At the ML-r²SCAN level, silicon yttrium tantalum oxynitride glass (Si0.51Y0.26Ta0.23O1.323N0.441) (remark: a learned potential made the glass) shows a formation energy per atom of -2.63 eV/atom.
According to ML-r²SCAN, amorphous Si56Ta32Sc12 oxide (remark: a learned potential made the glass) has a formation energy per atom of -3.00 eV/atom.
At the ML-r²SCAN level, amorphous Sb83Mg17 oxynitride with 27% N (remark: a learned potential made the glass) shows a formation energy per atom of -1.42 eV/atom.
At the ML-r2SCAN+D3 level, Si–Te–Se glass (24 at.% Si, 49 at.% Te and 27 at.% Se) (remark: a learned potential made the glass) shows a formation energy per atom of -0.11 eV/atom.
At the ML-r2SCAN+D3 level, amorphous As52Ga12Si11S25 (remark: a learned potential made the glass) shows a formation energy per atom of -0.21 eV/atom.
At the ML-r²SCAN level, amorphous Al32La31Ta21As16 oxide (remark: a learned potential made the glass) shows a formation energy per atom of -3.14 eV/atom.
At the ML-r²SCAN level, silicon magnesium lanthanum oxynitride glass (Si0.78Mg0.16La0.06O1.021N0.526) (remark: a learned potential made the glass) shows a formation energy per atom of -2.26 eV/atom.
According to ML-r²SCAN, amorphous Si52Al48 oxynitride with 9% N (remark: a learned potential made the glass) has a formation energy per atom of -2.80 eV/atom.